Machine-learning estimates, not calculations

sinoite (Si₂N₂O), Nb atom occupying a Si lattice site adjacent to the O vacancy (Nb_{Si}–V_{O}) by ML-predicted HSE06 → binding energy E_b for neutral defects (energy cost of separating the pair) 1.32 eV
anatase TiO2 (I41/amd), P on O's site next to Si on Ti's site by surrogate HSE06 (remark: shallow levels aren't counted) → trap level E_t − E_v (-1/+3) 2.8 eV